Note: every value here is a machine-learned estimate of the named method's result; none was calculated or measured. Some random noise has been added.

With the ML-r2SCAN functional, the best-site segregation energy for carbon on the Si sublattice at the Si (111) face beneath a layer of Sc$_{5}$Si$_{3}$ (remark: an idealized interface) works out to about -1.2 eV.
Q: What is the ML-r2SCAN bulk-to-interface segregation energy for magnesium at a site normally held by Ge at the junction of Mo and Ge (001) (remark: an idealized interface)? A: about -2.0 eV.
According to ML-r2SCAN, the energy of segregation (dopant at the optimal interface site minus dopant in the semiconductor) for the lithium interstitial at the interface of NbNi$_{3}$ on Si (001) (remark: an idealized interface) equals about -1.1 eV.
In the case of a single nitrogen interstitial at the Si (001) face beneath a layer of amorphous In$_{0.8}$Nb$_{0.2}$O$_{1.7}$ (remark: an idealized interface; a learned potential made the glass), the dopant segregation energy (best interface site relative to the semiconductor interior, negative if the interface is preferred) from ML-r2SCAN is -2.0 eV.
For a system consisting of the nitrogen interstitial at the junction of Hf$_{5}$Ge$_{3}$ and Si (111) (remark: an idealized interface), the ML-r2SCAN solute segregation energy (energy with the dopant at its preferred interface site less that with it in the semiconductor) is -3.8 eV.
For the dopant segregation energy (best interface site relative to the semiconductor interior, negative if the interface is preferred) of the Na_i defect located at the SiGe (001)/Ru boundary (remark: an idealized interface), ML-r2SCAN yields -1.5 eV.
Question: For amorphous Ga$_{2}$O$_{3}$ on Si$_{3}$Ge (001) with one sulfur atom in place of a host Si atom at the interface (remark: an idealized interface; a learned potential made the glass), what is the interfacial segregation energy in ML-r2SCAN? Answer: -2.2 eV.
Within ML-r2SCAN, the segregation energy (dopant energy at the best interface site minus that inside the semiconductor) for Mo (bcc) on Si (111) with zinc on the Si sublattice at the interface (remark: an idealized interface) comes to -1.8 eV.
Our ML-r2SCAN estimate of the segregation energy (final minus initial energy as the dopant leaves the semiconductor interior for the best interface site) for the Ti/Si (110) interface with substitutional aluminum on the Si site (remark: an idealized interface) is -1.6 eV.
Entry for indium on a host lattice site at the interface of Ge (001) with an overlayer of ZrSi$_{2}$ (remark: an idealized interface): ML-r2SCAN dopant segregation energy (positive if the dopant prefers the semiconductor interior to every interface site) = -0.8 eV.
For the bulk-to-interface transfer energy (dopant energy at the best interface site minus that in the semiconductor) of an interstitial silver atom at the buried interface of TiIr-covered Si (110) (remark: an idealized interface), ML-r2SCAN yields about -1.9 eV.
Density functional theory with ML-r2SCAN puts the segregation energy (energy change on moving the dopant from inside the semiconductor to its most stable interface site) for interstitial lithium sitting between the Mo$_{3}$Ge film and the SiGe (110) surface (remark: an idealized interface) at about -0.2 eV.
As for Gd$_{3}$Si$_{5}$ (AlB2 type with ordered vacancies) on Si (110) with an extra nitrogen atom between lattice sites at the interface (remark: an idealized interface), the best-site segregation energy with ML-r2SCAN comes out at about -3.2 eV.
Applied to indium on a host lattice site located at the Ge (001)/Yb$_{3}$Ge$_{5}$ boundary (remark: an idealized interface), ML-r2SCAN gives the solute segregation energy (energy with the dopant at its preferred interface site less that with it in the semiconductor) as about -0.7 eV.
Result for the Sc (hcp)/SiGe (001) heterointerface hosting the tungsten interstitial (remark: an idealized interface), ML-r2SCAN level, segregation energy (final minus initial energy as the dopant leaves the semiconductor interior for the best interface site): -1.37 eV.
